Surrogate-model predictions

crystal, theory, remark, ideal work of separation [J m⁻²]
R-3m Y2C(0001) on P63/mmc Mg(10-10), ML-predicted r2SCAN+rVV10, -, 1.76
P63/mmc Mo2GaC(0001) on Fd-3m PrMg2(111), ML-predicted r2SCAN+rVV10, -, 3.36
Pm-3m MgAg (111) with a Fm-3m Cu (111) overlayer, ML-predicted r2SCAN+rVV10, -, 2.33
Fd-3m Si (110) with an Immm K2PtS2 (011) overlayer, ML-predicted r2SCAN+rVV10, -, 0.39
Fd-3m LaMg2(110) on F-43m GaSb(110), ML-predicted r2SCAN+rVV10, this method failed a lab check: work of separation, 1.89
IrO2 (110) covered by W (110), ML-predicted r2SCAN+rVV10, "this method has passed no lab check, and failed one on pairs that react", 4.22
I4/mmm Mn3Ga (001) with a Pnma PtSi (011) overlayer, ML-predicted r2SCAN+rVV10, -, 3.02
Fm-3m Xe (110) with a P6/mmm TaB2 (10-12) overlayer, ML-predicted r2SCAN+rVV10, this method failed a lab check: work of separation, 0.33
P4_2/n Nb3Si (100) with a R-3m PdCoO2 (0001) overlayer, ML-predicted r2SCAN+rVV10, -, 5
P-62m TaN(10-10) on I4/m Ba2CaWO6(101), ML-predicted r2SCAN+rVV10, this method failed a lab check: work of separation, 2.82
P4/nmm BiOCl (001) with a P6/mmm TiB2 (10-12) overlayer, ML-predicted r2SCAN+rVV10, this method failed a lab check: work of separation, 1.59
Pm-3m MgAu(110) on Pm-3m SrZrO3(110), ML-predicted r2SCAN+rVV10, this method failed a lab check: work of separation, 1.44